Calculated results with some random noise added

| Compound | Symmetry | Case | Theory | Remark | Result |
|---|---|---|---|---|---|
| monoclinic HfO2 | - | Sr_Hf-Zr_Hf pair | approximate hybrid DFT (HSE06) | the host may rearrange around Sr_Hf(0) | pair binding energy for neutral defects (isolated defects minus complex) -0.32 eV |
| 4H-SiC | P6_3mc, No. 186 | Sc_Si-C_i pair | approximate hybrid DFT (HSE06) | - | pair binding energy for neutral defects (isolated defects minus complex) 2.64 eV |
| bixbyite In2O3 | - | Sn_In-V_In pair | approximate hybrid DFT (HSE06) | the host may rearrange around Sn_In–v_In(+1) | pair binding energy for E_F = E_v + E_g/2 (isolated defects minus complex) 0.41 eV |
| rhombohedral perovskite LaAlO3 | - | V_La-V_O pair | approximate hybrid DFT (HSE06) | - | pair binding energy for V_La (q = -1) + V_O (q = +2) ⇌ (V_La-V_O) (q = +1) (isolated defects minus complex) 0.91 eV |
| diamond cubic Si | Fd-3m | Se on Si's site next to interstitial Cl | approximate hybrid DFT (HSE06) | - | pair binding energy for p-type limit, E_F = E_v (isolated defects minus complex) 0.7 eV |
| cubic Sc2O3 | - | V_O-H_i pair | approximate hybrid DFT (HSE06) | - | pair binding energy for n-type limit, E_F = E_c (isolated defects minus complex) 0.3 eV |
| zinc blende GaAs | - | S_As-V_Ga pair | approximate hybrid DFT (HSE06) | v_Ga can rearrange into a lower defect | pair binding energy for S_As (q = +1) + V_Ga (q = -3) ⇌ (S_As-V_Ga) (q = -2) (isolated defects minus complex) 1.41 eV |
| wurtzite ZnO | P63mc | Cl on O's site next to S on O's site | approximate hybrid DFT (HSE06) | - | pair binding energy for Cl_O (q = +1) + S_O (q = 0) ⇌ (Cl_O-S_O) (q = +1) (isolated defects minus complex) 0.09 eV |